Machine-learning estimates, not calculations

With ML-predicted r2SCAN, we obtain for interstitial tellurium diffusion in tetragonal zirconia (neutral charge state) a migration barrier of 1.05 eV.

Calculations on interstitial chromium diffusion in 4H-silicon carbide (2+ charge state) with ML-r2SCAN yield a migration barrier of 3.08 eV.

Calculations on the aluminum–vacancy pair moving on the silicon sublattice in orthorhombic nickel monosilicide with estimated r2SCAN yield a migration barrier of 1.62 eV.

With ML-predicted r2SCAN, we obtain for interstitial tantalum diffusion in orthorhombic disilicon dinitride oxide (3+ charge state) a migration barrier of 1.23 eV.

With surrogate r2SCAN, we obtain for interstitial hafnium diffusion in zinc-blende boron arsenide (1+ charge state) a migration barrier of 2.9 eV.

With ML-r2SCAN, we obtain for the sulfur–vacancy pair moving on the tellurium sublattice in zinc telluride (2+ charge state) a migration barrier of 1.46 eV.